Q: What does ML-r2SCAN meta-GGA give for ScPt3 on Si(111), with segregated Ag?
A: The interface energy is 0.20 J/m².

Q: What does ML-r2SCAN meta-GGA give for S solute in Pt at 750 K?
A: The free energy of segregation to grain boundaries is -1.17 eV.

Q: What does ML-r2SCAN meta-GGA give for a tetragonal ordered Zr0.5Ti0.5Ge(112) slab [I4_1/amd, tetragonal]?
A: The work function is 4.32 eV.

Q: What does ML-r2SCAN meta-GGA give for tetragonal Mg-Au-In compound Mg2AuIn8 [P4/mmm, tetragonal]?
A: The plasma frequency is 7.09 eV.

Task: estimate the ML-r2SCAN with HSE06 band edges result for the TiRh3/SiGe(001) contact (remark: this method failed a lab check).
Answer: electron barrier 0.73 eV

Task: estimate the ML model of a dielectric-dependent hybrid + SOC result for the junction between β-Ga2O3 and β-(Al0.625Ga0.375)2O3, pseudomorphic on β-Al0.75Ga1.25O3(−201) (remark: this method failed a lab check).
Answer: hole barrier from the first layer into the second 0.32 eV

Q: What does ML-r2SCAN, quasi-harmonic to first order give for tetragonal Mn-Pt compound Mn2Pt [P4_2/mnm, tetragonal]?
A: The mean linear thermal expansion at 300 K by r2SCAN is 11.9 10⁻⁶/K.

Task: estimate the ML-r2SCAN meta-GGA result for monoclinic Y18Ac12N25O5 [C2/m, monoclinic].
Answer: mean linear thermal expansion at 300 K 8.4 ppm/K

Q: What does ML-r2SCAN+U give for NiGa3(PO4)4 [Pm]?
A: The shear modulus is 57 GPa.

Q: What does ML-r2SCAN meta-GGA give for a film of CdZr on a-Al2O3 (remark: a learned potential made the glass; this method failed a lab check)?
A: The effective work function is 3.73 eV.

Task: estimate the ML-r2SCAN meta-GGA result for the palladium silicide/cadmium selenide (000-1) contact.
Answer: interface energy 0.99 J/m²

Task: estimate the ML-r2SCAN+rVV10 result for Ni3Sn4(100) [C2/m]/aluminum antimonide (110) [F-43m], fit 2 (remark: this method failed a lab check).
Answer: work of separation 1.85 J/m²

Task: estimate the ML-r2SCAN meta-GGA result for orthorhombic Sc2SiSe [Cmcm, orthorhombic].
Answer: plasma frequency 2.97 eV

Task: estimate the ML-r2SCAN meta-GGA result for monoclinic Ba3B2O6 [C2/m, monoclinic].
Answer: bulk modulus 65 GPa

Q: What does ML-r2SCAN, quasi-harmonic to first order give for GdPa3In4Cu16 [R-3m]?
A: The mean linear thermal expansion at 300 K by r2SCAN is 14.2 10⁻⁶/K.

Task: estimate the ML-r2SCAN+rVV10 result for CuAu(101) on TiB(101) (FeB structure) (remark: this method failed a lab check).
Answer: work of separation 3.11 J/m²

Task: estimate the ML-r2SCAN+rVV10 with HSE06 band edges result for YZn(110) [Pm-3m] on yttrium indium oxide (10-10) [P6_3cm] (remark: this method failed a lab check).
Answer: electron barrier 0.03 eV

Q: What does ML-r2SCAN+rVV10 give for niobium disilicide (0001) [P6_222]/Ba3P2O8(0001) [R-3m] (remark: this method failed a lab check)?
A: The work of separation is 0.57 J/m².

Task: estimate the ML-r2SCAN+rVV10 result for monoclinic potassium rubidium gallium bromide K3RbGa2Br6 [C2/m, monoclinic].
Answer: predicted band gap 3.66 eV

Q: What does ML-r2SCAN+rVV10 give for amorphous Sb36Ge5Se59 (remark: a learned potential made the glass)?
A: The formation energy is -0.18 eV/atom.

Q: What does ML-r2SCAN+rVV10 give for a monoclinic SnPrNaSeO2(001) slab [P2_1, monoclinic]?
A: The surface energy is 0.48 J/m².

Q: What does ML-r2SCAN+rVV10 with HSE06 band edges give for a vacant cadmium site (Va_{Cd}) in monoclinic Cd2SiAg4GeTe8 [Pc, monoclinic] (in the growth that favours it most) (remark: further charges may be stable)?
A: The formation energy with Fermi level in mid gap is 0.51 eV.

Task: estimate the ML-r2SCAN meta-GGA result for a triclinic titanium selenide Ti7Se12(001) slab [P-1, triclinic].
Answer: work function 4.53 eV

Q: What does ML-r2SCAN with HSE06 band edges give for neodymium incorporated on the calcium sublattice (Nd_{Ca}) in tetragonal CuCaSF [P4/nmm, tetragonal] (in the growth that favours it most) (remark: further charges may be stable)?
A: The formation energy with Fermi level in mid gap is 1.03 eV.

Task: estimate the ML-r2SCAN+rVV10 with HSE06 band edges result for the yttrium tantalate (−111)/nickel(111) interface.
Answer: electron barrier 1.94 eV

Task: estimate the ML-r2SCAN+rVV10 result for monoclinic Ge3Te7 [C2, monoclinic].
Answer: formation energy 0.00 eV per atom

Q: What does ML-r2SCAN meta-GGA give for Cd2SnSe4 [I-4]?
A: The bulk modulus is 31.8 GPa.

Q: What does ML-r2SCAN+rVV10 give for the (111) surface of Cs2RbCeWSe6 [Pnma]?
A: The surface energy is 0.29 J/m².

Task: estimate the ML-RPBE result for a trigonal sodium yttrium tungsten sulfide Na2Y4W2S9(01-11) slab [P321, trigonal].
Answer: adsorption energy of H by RPBE -0.27 eV

Task: estimate the ML model of the study of a defect (r2SCAN+rVV10, against HSE06's band edges, with one trapped carrier's self-interaction removed) result for interstitial H in In3GaAs4 [P-43m] (remark: further charges may be stable).
Answer: defect's formation energy in mid-gap, under the growth that favours it 1.52 eV

Task: estimate the ML-r2SCAN+rVV10 result for melt-quenched amorphous (Al2O3)0.299(BaO)0.468(HfO2)0.234 (remark: a learned potential made the glass).
Answer: formation energy -3.35 eV/atom

Q: What does ML-r2SCAN with hybrid band edges give for the a-Ta0.9B0.1O2.4/4H-SiC insulator-semiconductor interface (remark: a learned potential made the glass; this method failed a lab check)?
A: The electron barrier is 0.37 eV.